amorphous (SiO2)0.594(Al2O3)0.143(HfO2)0.263 by ML-r²SCAN (remark: a learned potential made the glass) -> total dielectric constant (electronic + ionic) 6.99
orthorhombic Cs4KTl3RuCl11 (space group No. 63) by ML-r²SCAN+rVV10 -> effective mass of holes 4.8 m_e
tetragonal AgNi2VS4 (space group No. 111) by ML-r²SCAN -> heat of formation -0.59 eV/atom
trigonal BaZnAsO (space group No. 164), (0001)-oriented surface by ML-r²SCAN -> workfunction 2.45 eV